Predictions of a model fitted to DFT for known or invented materials

Within ML-DFT (r2SCAN), tetragonal Ag$_4$ZnMg$_4$La$_3$As$_2$ (space group P4/mmm) is found to have a CIE L* of 76.0. Within ML-DFT (r2SCAN), orthorhombic PFe$_6$W (space group Amm2) is found to have a C66 of 84.5 GPa.